Estimates for ideal, clean interfaces

Q: What does ML-estimated r²SCAN+rVV10 give for B2 NdHg(110) covered by tetragonal Ta3B2(100)?
A: The interface separation energy is 3 J/m².